A fitted model's guesses for known or invented materials:

Calculations on amorphous Ge22Sb18Se28Te32 with ML-r²SCAN+rVV10 (remark: a learned potential made the glass) yield an energy of formation of -0.06 eV/atom.

With ML-r²SCAN+rVV10, we obtain for amorphous Hf45Se44Si11 oxide (remark: a learned potential made the glass) an energy of formation of -2.47 eV/atom.